Estimates, from a fitted model

For each compound: ML-estimated ΔH_f [eV per atom]; ML-estimated polycrystalline shear modulus [GPa]; ML-estimated bulk modulus [GPa]
ZnGeF6: -2.7 31.5 25.9
NdIO4: -1.9 33.3 79
Li16.41O0.01Si4: -0.24 20.7 28.1
MnAg8Te6: -0.20 12.9 47.8
cubic NbO3 (space group Pm-3m, cubic): -2.5 88 150
AgCIZr: -0.51 25.8 56
monoclinic Li2SnF6 (space group P21/c, monoclinic): -3.0 30.7 44.6
rhombohedral GaH3 (space group R-3c, rhombohedral): 0.18 9.4 9.6
SrH4Au4Br2O8: -0.77 13.9 36.7
KBO4: -1.5 12.2 26.6
tetragonal CeGa2Ru2 (space group P4/nmm, tetragonal): -0.55 41.3 124
Ge0.95S0.9Se0.1: -0.34 21.9 36.0
Ni0.96Cu0.04Cl2: -1.0 13.4 24.2
Lu0.1Bi0.9VSe4: -0.54 15.1 38.7
K3GdAu2F12: -2.5 12.9 30.9
Cd3Ge2Se6: -0.53 16.8 40.7
cubic PO (space group Fm-3m, cubic): -1.4 12.6 14.3
TmMo6Te6: -0.44 29.2 54
Ni6P5: -0.50 70 165
CuP3: -0.16 50.0 80
Dy3Er3Sc2B2O15: -3.7 74 165
NH4In(TeO4)2: -1.1 17.3 32.6
Sr3BAsS6O19: -2.0 16.9 33.5
YGa9Ni3: -0.42 58 106